These calculated values have been blurred a little, so none is exact

crystal; symmetry; system; functional; remark; result
Ge; Fd-3m; +1 state of interstitially diffusing Co, diamond-cubic, unpaired electrons: 2; approximate r2SCAN; The search reached its limit of time before it had tried every likely hop, so a lower path is likelier than usual; kinetic barrier to long-range diffusion (in all three dimensions) 0.29 eV
monoclinic HfO2; -; S_O substitution next to Sr on the Hf site; approximate HSE06; S_O–Sr_Hf(+4) may not be converged; +4/+2 thermodynamic level below the CBM 4.25 eV
SiGe; -; Au_int^+1, ordered zinc-blende; approximate r2SCAN; -; diffusion barrier (in all three dimensions) 0.62 eV
Si2N2O; Cmc21; C on N's site next to a vacancy of N; approximate HSE06; "C_N–v_N can rearrange into a lower defect; v_N can rearrange into a lower defect"; binding energy (positive if they attract) (Fermi level at the conduction band's bottom) -1.17 eV
rutile SnO2; -; Ta_Sn substitutional defect paired with N occupying one O site at nearest-neighbour distance; approximate HSE06; "N_O–Ta_Sn(+6) may not be converged; the host may rearrange around N_O–Ta_Sn(+6); N_O(+5) can rearrange into a lower defect; N_O(+5) may not be converged; the host may rearrange around N_O(+5)"; fixed-charge binding energy (q = +6) -0.49 eV
wurtzite GaN; P63mc; complex of beryllium substituting for gallium and a magnesium atom occupying a gallium site; approximate HSE06; -; binding energy when E_F lies at mid-gap -0.39 eV
hexagonal La2O3; -; F_O-O_i complex; approximate HSE06; the host may rearrange around F_O–O_i(-3); binding energy (positive if they attract) (F_O(-1) + O_i(-2) → F_O–O_i(-3)) 0.79 eV
wurtzite AlN; -; Ga_i, q = +3; approximate HSE06; -; diffusion barrier (within the (0 0 1) plane) 1.55 eV
wurtzite ZnO; -; Mg replacing a Zn atom next to a V_O vacancy; approximate HSE06; -; depth of the +2/0 level below the CBM 1.2 eV
cubic In2O3; -; nearest-neighbour configuration of Si on the In sublattice and N substituting for O; approximate HSE06; -; depth of the +4/+3 level below the CBM 1.63 eV
diamond cubic Si; -; one P atom in place of a host Si atom immediately neighbouring a single C interstitial; approximate HSE06; -; binding energy with pair and constituents neutral 1.58 eV
Hf0.5Zr0.5O2 in hafnia's polar orthorhombic form, with Hf and Zr in alternate (001) planes; -; nearest-neighbour configuration of one Ta atom in place of a host Hf atom and Al substituting for Zr; approximate HSE06; -; E_B (neutral) 4.2 eV
BAs; F-43m; substitutional P on the As sublattice diffusing with a As vacancy with charge -1, zinc-blende, unpaired electrons: 2; approximate r2SCAN; In r2SCAN the search met a form with two or more host atoms on other elements' sites, 4.1 eV under the path's top; energy barrier for diffusion (excluding formation) (in all three dimensions) 6.83 eV
zinc-blende CdTe; F-43m; nearest-neighbour configuration of Cl occupying one Te site and Ga on the Cd sublattice; approximate HSE06; -; binding energy when E_F lies at the conduction band's bottom 0.39 eV
α-quartz SiO2; -; S_O substitutional defect with a single Al atom replacing Si as its nearest neighbour; approximate HSE06; -; defect-pair binding energy for Al_Si(-1) + S_O(+1) → Al_Si–S_O(0) 1.54 eV
MgO; -; F_O with a neighbouring V_O with charge +1, rock-salt; approximate r2SCAN; At the highest saddle the closed shell isn't the lowest electronic state; activation energy for migration (in all three dimensions) 4.34 eV